Estimates for ideal, clean interfaces

film of bcc Li(110) on tetragonal Ta5Si3(101) by estimated r2SCAN+rVV10 → work per unit area to separate the interface into two free surfaces 2.2 J/m²
film of cubic LaRh2(110) on cubic ScS(100) by estimated r2SCAN+rVV10 → work per unit area to separate the interface into two free surfaces 2.4 J/m²
film of cubic LaCd(100) on orthorhombic perovskite NaMgF3(101) by estimated r2SCAN+rVV10 (remark: this method failed a lab check: work of separation) → work per unit area to separate the interface into two free surfaces 1.1 J/m²
film of hexagonal MnSb(10-10) on L12 Ni3Si(100) by estimated r2SCAN+rVV10 → work per unit area to separate the interface into two free surfaces 2.9 J/m²